Values estimated by a neural network for real and hypothetical materials (not first-principles results):

With ML-r2SCAN meta-GGA, we obtain for the Cs2ThF6(011) surface (Immm, No. 71) an ionisation energy of 7.64 eV.